ML estimates for known or invented materials:

Calculations on a SrRuO$_{3}$ (101)/AgAlS$_{2}$ (101) junction with ML-r2SCAN+rVV10 (remark: this method failed a lab check) yield a work of separation of 1.81 J/m².
Calculations on Hf$_{3}$Al$_{3}$In$_{2}$Ga$_{2}$C$_{4}$ [P$\bar{4}$m2] with ML-r2SCAN yield a ħω_p of 4.22 eV.
Calculations on amorphous Ti$_{0.54}$La$_{0.36}$Si$_{0.1}$O$_{x}$ with ML-r2SCAN+rVV10 (remark: a learned potential made the glass) yield an E of 97 GPa.
With ML-r2SCAN, we obtain for Sr$_{2}$RhPd$_{4}$Sn$_{3}$ [P$\bar{4}$m2] a ħω_p of 3.90 eV.
Calculations on Li$_{3}$BiSe$_{3}$ (10$\bar{1}$1) [R$\bar{3}$] with ML-r2SCAN yield a surface formation energy of 0.31 J/m².
Calculations on TiAl-terminated Ti$_{3}$AlN (111) with a Mo (110) overlayer with ML-r2SCAN+rVV10 (remark: this method failed a lab check) yield a work of separation of 5.29 J/m².
With ML-r2SCAN, we obtain for Bi$_{2}$Se$_{2}$S [R$\bar{3}$m] a formation energy from the elements of -0.44 eV atom⁻¹.
Calculations on Sn$_{4}$Pt$_{2}$GeSi [P$\bar{6}$m2] with ML-HSE06 yield a predicted E$_{gap}$ of 0.00 eV.
Calculations on a dilute Hf solute in Cu [Fm-3m] with ML-r2SCAN yield a heat of solution ΔH$_{sol}$ from the pure element of 0.60 eV.
Calculations on ZrB$_{2}$/Si (100) with ML-r2SCAN yield an interface energy per unit area of 2.03 J/m².
With ML-r2SCAN+rVV10, we obtain for monolayer ZrSe2 on PtTe2 a rigid work of separation of 0.28 J/m².
With ML-r2SCAN+rVV10 with HSE06 band edges, we obtain for P63/mmc Mg(0001) on Pnma SrCO3(100) (remark: this method failed a lab check) an electron Schottky barrier of 1.74 eV.
With ML-HSE06, we obtain for Ag16Cu8SbP7S32 [I-4] a predicted E$_{gap}$ of 1.86 eV.
Calculations on the (100) surface of RbAlSiSe4 [I222] with ML-r2SCAN yield an ionization potential (IP) of 6.04 eV.
Calculations on a monoclinic Ca₃LuSb₃(010) slab [No. 9] with ML-r2SCAN yield a surface formation energy of 0.79 J/m².
With ML-r2SCAN+rVV10 with HSE06 band edges, we obtain for Fddd TiGe2(001) on I4/mmm Sr4P2O(001) (remark: this method failed a lab check) an electron Schottky barrier of 0.48 eV.
Calculations on YF$_{3}$ (001) with a Sb (0001) overlayer with ML-r2SCAN+rVV10 with HSE06 band edges yield an electron Schottky barrier of 4.66 eV.
Calculations on the GaAsSb (Sb content 37.5%)/AlGaSb (Al content 81.25%) heterojunction, (001) orientation, at the in-plane lattice constant of InAs with ML-HSE06 with spin–orbit coupling (remark: this method failed a lab check) yield a valence band offset E$_{v}$(GaAs$_{0.625}$Sb$_{0.375}$) − E$_{v}$(Al$_{0.8125}$Ga$_{0.1875}$Sb) of 0.21 eV.
With ML-r2SCAN, we obtain for Pd$_{3}$Mo$_{2}$Mn [Cmmm] a predicted E$_{gap}$ of 0.00 eV.
With ML-r2SCAN, we obtain for Cs$_{3}$Bi$_{4}$ [Immm] a bulk modulus B$_{0}$ of 13.1 GPa.
Calculations on amorphous Al$_{0.66}$Ti$_{0.2}$Zr$_{0.14}$O$_{x}$ with ML-r2SCAN with HSE06's shift (remark: a learned potential made the glass; this method failed a lab check) yield a predicted E$_{Tauc}$ of 4.40 eV.
Calculations on amorphous Ti$_{0.46}$Al$_{0.39}$Si$_{0.15}$O$_{x}$ with ML-r2SCAN (remark: a learned potential made the glass) yield a static relative permittivity of 13.9.
Calculations on Ge (110) deposited on ZrS$_{3}$ (001) with ML-r2SCAN+rVV10 with HSE06 band edges yield a valence band offset E$_{v}$(Ge) − E$_{v}$(ZrS$_{3}$) of 1.54 eV.
With ML-r2SCAN, we obtain for Li$_{2}$AgGa$_{2}$ (10$\bar{1}$1) [R$\bar{3}$m] a vacuum work function of 3.19 eV.